Compound  Symmetry  Case  Theory  Defect formation energy [eV]
FeCd3  P63/mmc  neutral v_Cd, Cd-rich  ML-r2SCAN  0.52
Ni2Si3O8  C2/m  neutral O vacancy, O-rich  ML-r2SCAN  5.64
CsBa6Ru7O21  P2/m  neutral v_O, O-rich  ML-r2SCAN  2.78
LaMg15As3Se12  C2/m  neutral v_Se, Se-rich  ML-r²SCAN+rVV10  4.53
trititanium tetranitride (Ti3N4)  Cmcm  neutral v_N, N-rich  ML-r2SCAN  0.67
LaZrAu  P4/nmm  neutral v_La, La-rich  ML-r2SCAN  2.53
ordered GaP0.5As0.5  P-4m2  neutral v_P, P-rich  ML-r²SCAN+rVV10  3.91
Mn4Ge4Th4BiSb3  P4mm  neutral v_Ge, Ge-rich  ML-r2SCAN  1.60
BaMg6Al2  P4/mmm  neutral v_Mg, Mg-rich  ML-r2SCAN  0.90
YIn2N3  P63/mcm  neutral N vacancy, N-rich  ML-r2SCAN  0.97
Hf4AlBi2N2  P63/mmc  neutral v_N, N-rich  ML-r2SCAN  3.84
C7H5Cl3O  P21/c  neutral v_O, O-rich  ML-r²SCAN+rVV10  2.90
potassium monoferrite (KFeO2)  C2/c  neutral v_K, K-rich  ML-r2SCAN  3.90
Sr2MgPtO6  R-3  neutral v_O, O-rich  ML-r2SCAN  1.37
Al4As2Se3  Cm  neutral v_Se, Se-rich  ML-r2SCAN  2.98
Zr4B8Rh8CO3  P63/mmc  neutral v_B, B-rich  ML-r2SCAN  0.82
AlMo5O9  P-3  neutral v_O, O-rich  ML-r²SCAN+U  5.34
AgLiZnGePo4  I-4  neutral v_Zn, Zn-rich  ML-r²SCAN+rVV10  1.23
CsBO2  R-3m  neutral O vacancy, O-rich  ML-r2SCAN  6.23
LiAc2TaO6  P21/c  neutral v_O, O-rich  ML-r2SCAN  6.90
K2NaS3Br3O6  P21  neutral O vacancy, O-rich  ML-r²SCAN+rVV10  2.02
Cd3BeS4  I-42m  neutral v_Be, Be-rich  ML-r2SCAN  5.12
Al7Te10  R32  neutral v_Te, Te-rich  ML-r²SCAN+rVV10  2.13
Zr2InSe  P63/mmc  neutral v_In, In-rich  ML-r2SCAN  2.40
CsAg3S2  P-3m1  neutral S vacancy, S-rich  ML-r²SCAN+rVV10  2.21
MgGeO3  C2/c  neutral O vacancy, O-rich  ML-HSE06  3.66
KNa5Ba3O6  P21/m  neutral O vacancy, O-rich  ML-r2SCAN  5.60
Pd7SnSe2  I4/mmm  neutral v_Se, Se-rich  ML-r²SCAN+rVV10  1.85
Pt3Ge  I4/mcm  neutral v_Ge, Ge-rich  ML-r2SCAN  1.81
V11Mo  Immm  neutral Va_V, V-rich  ML-r2SCAN  2.54
FrAgPS3  C2/m  neutral S vacancy, S-rich  ML-r²SCAN+D4  1.23
Mo3Al4B2  P2/c  neutral Al vacancy, Al-rich  ML-r2SCAN  1.22